| compound | functional | remark | result |
|---|---|---|---|
| hexagonal InN(11-20)/hexagonal ZnO(10-10) stack | ML-r2SCAN+rVV10 with HSE06 band edges | - | barrier height for holes going from InN to ZnO 0.95 eV |
| tetragonal TlInSe2(100)/hexagonal Sc2O2S(0001) stack | ML-r2SCAN+rVV10 with HSE06 band edges | - | barrier height for holes going from TlInSe2 to Sc2O2S 0.31 eV |
| cubic BaTe(100)/hexagonal WSe2(0001) stack, coincidence cell 2 | ML-r2SCAN+rVV10 with HSE06 band edges | - | barrier height for holes going from BaTe to WSe2 0.41 eV |
| rhombohedral RbTmS2(0001)/monoclinic AlNbO4(001) stack | ML-r2SCAN+rVV10 with HSE06 band edges | 4f levels left out | barrier height for holes going from RbTmS2 to AlNbO4 4.57 eV |
| hexagonal K3P(0001)/orthorhombic Bi2SiO5(100) stack | ML-r2SCAN+rVV10 with HSE06 band edges | - | barrier height for holes going from K3P to Bi2SiO5 2.63 eV |
| cubic CaS(100)/orthorhombic BaZnOS(001) stack, coincidence cell 2 | ML-r2SCAN+rVV10 with HSE06 band edges | - | barrier height for holes going from CaS to BaZnOS -0.56 eV |
| P63/mmc WSe2(0001) on I41/a ZrPtO4(112) | ML-r2SCAN+rVV10 with HSE06 band edges | - | barrier height for holes going from WSe2 to ZrPtO4 1.94 eV |
| orthorhombic CaNb2O6(010)/tetragonal BaHBr(001) stack | ML-r2SCAN+rVV10 with HSE06 band edges | - | barrier height for holes going from CaNb2O6 to BaHBr -2.26 eV |